Machine-learning estimates, not calculations

According to ML-predicted r2SCAN+rVV10, a film of ZrMo2 (110) on KF (100) (remark: this method failed a lab check: work of separation) has a work of separation of 0.68 J/m².
At the ML-predicted r2SCAN+rVV10 level, P63/mmc MnTe(0001) on P-62m CaAgAs(10-10) shows a work of separation of 1.22 J/m².
According to ML-predicted r2SCAN+rVV10, a film of Ir2P (100) on Gd2BiO2 (103) has a work of separation of 2.78 J/m².
According to ML-predicted r2SCAN+rVV10, Zr (0001) on top of BaO (110) (rock salt structure) (remark: this method failed a lab check: a work of adhesion's change between two substrates) has a work of separation of 2.18 J/m².